ML-r2SCAN+U and HSE06 predicts that BiFeTeO6 (space group P42nm, No. 102) has an electronic polarisability of 15.9 Å³ per formula unit. ML-r2SCAN+U and HSE06 predicts that Ba2MnSi2O7 (space group P-421m, No. 113) has an electronic polarisability of 16.7 Å³ per formula unit. ML-r2SCAN and HSE06 gives CaCrPdF7 (space group P-1, No. 2) an electronic polarisability of 11.3 Å³ per formula unit. ML-DFT-HSE06 predicts that K2Mn3S4 (space group Ibam, No. 72) has an electronic polarisability of 25.1 Å³ per formula unit.